Output of a DFT surrogate:

| Formula | Symmetry | Theory | Remark | Result |
|---|---|---|---|---|
| Ni3Ga4(AsO4)6 | P-1 | ML-r2SCAN+U and HSE06 | - | static relative permittivity 9.2 |
| CdGeAs2(101) (I-42d)/Tl2BeF4(001) (Pnma) | - | ML-r2SCAN+rVV10 | this method failed a lab check | work of interfacial separation 0.37 J/m^2 |
| In0.5Al0.0625Ga0.4375As/ZnTe on InP(001) | - | ML-HSE06 + SOC | this method failed a lab check | conduction band discontinuity ΔEc (positive if higher in ZnTe) 1.31 eV |
| SbClS2F6(11-1) | C2/m | ML-r2SCAN+rVV10 | - | VBM depth below vacuum 8.60 eV |